Neural-network predictions for known or invented materials (not calculations).

- La2Al4V2Ge7Os2 [#139]: ML-r²SCAN estimated energy band gap 0.00 eV
- amorphous Al2O3 with a largely disordered HfY metal gate: ML-r²SCAN (remark: a learned potential made the glass) W_sep (unrelaxed) 4.53 J/m²
- GaHf2AsSeS [#115]: ML-r²SCAN free-carrier plasma frequency 3.85 eV
- amorphous HfO2 with a crystalline Cr3Pt metal gate: ML-r²SCAN (remark: a learned potential made the glass; this method failed a lab check) effective work function (EWF) 4.26 eV
- In0.25Ga0.75As/GaAs0.1875Sb0.8125 on In0.875Al0.125As(001): ML-HSE06 + spin-orbit coupling (remark: this method failed a lab check) electron barrier from In0.25Ga0.75As into GaAs0.1875Sb0.8125 0.60 eV
- Ti6Sn2C(110) slab [#225]: ML-r²SCAN surface energy 1.95 J/m²
- Ba2GeO4(001) slab [#62], from the bulk band edges: ML-r²SCAN valence band maximum below the vacuum level 4.58 eV
- CuAl2AsTe2 [#36]: ML-r²SCAN r2SCAN high-frequency relative permittivity 9.0
- AcZn2HSe2S [#2]: ML-r²SCAN estimated energy band gap 2.59 eV
- Pt(111) contact to ZrS3 monolayer: ML-r²SCAN+rVV10 with HSE06 band edges (remark: this method failed a lab check) Schottky barrier Φn 0.32 eV
- LiCaBiCl6 [#149]: ML-HSE06 estimated energy band gap 4.83 eV
- TbGeSe3 [P21/c]: ML-HSE06 (remark: 4f levels left out) estimated energy band gap 2.15 eV
- CsAgI2 [#36], temperature: 300: ML-r²SCAN mean κ_lat at 300 K with no phonon–isotope scattering (r2SCAN phonon BTE) 0.247 W/m·K
- Cu2PtAl3 [P4/mmm]: ML-r²SCAN estimated energy band gap 0.00 eV
- Li2HAsO4·H2O [#2]: ML-r²SCAN (remark: without LO-TO splitting) ω_max(Γ) 3580 cm⁻¹
- SrxPb1−xSnO3 (x = 0.5)/Y0.5Bi0.5Al0.25Sc0.75O3 heterojunction, strained to KTa0.75Nb0.25O3 (001): an ML model of a dielectric-dependent hybrid + spin-orbit coupling (remark: this method failed a lab check) hole barrier from Sr0.5Pb0.5SnO3 into Y0.5Bi0.5Al0.25Sc0.75O3 -0.44 eV
- Al [I4/mmm], dilute Pd solute: ML-r²SCAN heat of solution with respect to the pure elemental solute -1.46 eV
- Be in Ir at 600 K: ML-r²SCAN Gibbs energy of GB segregation -0.68 eV
- Na4(BH4)3F [#111]: ML-r²SCAN+rVV10 bulk elastic modulus 23.5 GPa
- BaEu13Dy6Si9 [#53]: ML-r²SCAN (remark: 4f levels left out) estimated energy band gap 0.00 eV
- P-3m1 Ni2In3(0001) with a P63/mmc WS2(0001) overlayer: ML-r²SCAN+rVV10 (remark: this method failed a lab check) work of separation (WoS) 0.56 J/m²
- YIn3/β-Ga2O3(-201) interface: ML-r²SCAN with HSE06 band edges (remark: this method failed a lab check) Schottky barrier Φn -0.17 eV
- β-AlxIn1−xGaO3 (x = 0.5)/β-AlxIn1−xGaO3 (x = 0.75) heterojunction, strained to β-Al0.5Ga1.5O3 (001): an ML model of a dielectric-dependent hybrid + spin-orbit coupling (remark: this method failed a lab check) hole barrier from β-Al0.5In0.5GaO3 into β-Al0.75In0.25GaO3 0.29 eV
- CsBe2ScAl6V2O18 [#166], carriers: both: ML-HSE06 with spin-orbit coupling where it matters, over all directions electron effective mass m* 7.2 m_0